Neural-network predictions for possibly hypothetical materials (not calculations)

Zr2ZnGe2 in Immm; ML-r²SCAN; estimated band gap: 0.00 eV
Nb (110) on a KNbO3 (010) substrate; ML-r²SCAN+rVV10 (remark: this method failed a lab check); work of separation: 2.04 J/m²
amorphous zinc zirconium germanium oxide (Zr/(Zn+Zr+Ge) = 0.31, Ge/(Zn+Zr+Ge) = 0.13); ML-r²SCAN (remark: a learned potential made the glass); static dielectric constant: 16.1
sodium disilicate in P2/c; ML-r²SCAN+rVV10; shear modulus: 34.7 GPa
Al7BiSb4P4O32 in P-1; ML-r²SCAN+rVV10; mean electron effective mass: 0.83 m_e
monolayer HfSe2 on Bi(01-12); ML-r²SCAN+rVV10 with HSE06 band edges (remark: this method failed a lab check); electron barrier: 0.22 eV
MgSnAs2 in I-42d, Al_Mg defect; ML-HSE (remark: further charges may be stable); transition level above valence band (+1/0): 1.29 eV
ZrHf5N6 in C2/m, neutral V_N defect, nitrogen-rich environment; ML-r²SCAN; formation energy: 3.38 eV
Ta4VB6 in Cmmm, (131) surface plane; an ML model of the study of adsorption in HSE06+D4 (starting from r²SCAN's structures); adsorption energy of OH by HSE06+D4: -1.58 eV
WN on InAlAs2(001); ML-r²SCAN with HSE06 band edges (remark: this method failed a lab check); electron barrier: 0.44 eV
IrNi7La8 in P-1, (-111) surface plane; an ML model of the study of adsorption in HSE06+D4 (starting from r²SCAN's structures); adsorption energy of OH by HSE06+D4: -2.10 eV
LuIr7 in Fm-3m; ML-HSE; estimated band gap: 0.00 eV
Pd/AlGaN2 (000-1) interface; ML-r²SCAN; interface energy: 0.59 J/m²
interface of β-AlInxGa1−xO3 (x = 0.25) with β-Al0.25In0.25Ga1.5O3, (001) orientation, at the in-plane lattice constant of β-Al0.75Ga1.25O3; an ML model of a dielectric-dependent hybrid+SOC (remark: this method failed a lab check); electron barrier from the first layer into the second: -0.55 eV
stack with a mixed oxide of strontium (75%) and silver (25%) between amorphous SiO2 and amorphous HfO2; ML-r²SCAN (remark: a learned potential made the glass; this method failed a lab check; the HfO2 is largely crystalline); threshold shift: -1.247 V
Ag6Bi2Te3Se3 in Fdd2; ML-r²SCAN+rVV10; bulk modulus: 42.2 GPa
IrZn2Sb in P42nm, neutral Ir vacancy, Ir-rich; ML-r²SCAN; formation energy: 1.29 eV
Lu4OF6 in P4_2/nmc; ML-r²SCAN; estimated band gap: 0.00 eV
LuMg (110)/BaWO4 (001); ML-r²SCAN+rVV10 with HSE06 band edges (remark: this method failed a lab check); electron barrier: 0.86 eV
BaMg2Si2O7 in Cmcm, Ba vacancy; ML-HSE (remark: further charges may be stable); transition level above valence band (0/-1): 0.95 eV
amorphous tin tungsten germanium aluminum oxide (W/(Sn+W+Ge+Al) = 0.34, Ge/(Sn+W+Ge+Al) = 0.24, Al/(Sn+W+Ge+Al) = 0.03); ML-r²SCAN with HSE06's shift (remark: a learned potential made the glass; this method failed a lab check); estimated Tauc gap: 3.95 eV
Ir(111) on C(001) (diamond structure); ML-r²SCAN+rVV10 with HSE06 band edges; electron barrier: 4.54 eV
interface of ZnTe with In0.375Al0.625As0.4375P0.5625, (001) orientation, at the in-plane lattice constant of AlP0.5625Sb0.4375; ML-HSE06+SOC (remark: this method failed a lab check); electron barrier from the first layer into the second: -0.58 eV
amorphous Te34Se66; ML-r²SCAN+rVV10 (remark: a learned potential made the glass); Young's modulus: 15.1 GPa
Sc4BaZn3 in P4/mmm, neutral V_Sc defect, scandium-rich environment; ML-r²SCAN; formation energy: 1.48 eV
monolayer MoSSe (Se side down) on Ru(10-11); ML-r²SCAN+rVV10; unrelaxed work of separation: 1.54 J/m²
CdAlAsSe in R3m, Au on Al's site; ML-r²SCAN+rVV10 with HSE06 band edges (remark: further charges may be stable); transition level above valence band (0/-1): 0.90 eV
CsScSe2 in P6_3/mmc; ML-r²SCAN+rVV10; mean lattice thermal conductivity with one isotope of each element at 300 K by the Boltzmann equation in r2SCAN: 3.24 W/(m K)
interface of β-(AlxGa1−x)2O3 (x = 0.375) with β-(AlxGa1−x)2O3 (x = 0.625), (010) orientation, at the in-plane lattice constant of β-Al1.5Ga0.5O3; an ML model of a dielectric-dependent hybrid+SOC (remark: this method failed a lab check); hole barrier from the first layer into the second: 0.10 eV
V6CoAl in Pm-3; ML-r²SCAN; estimated band gap: 0.00 eV
body-centered cubic W (100) on a KNdTe2 (0001) substrate; ML-r²SCAN+rVV10 (remark: this method failed a lab check); work of separation: 0.39 J/m²
Tb2In3SbO9 in P-4m2; ML-r²SCAN; electronic permittivity by r2SCAN: 4.76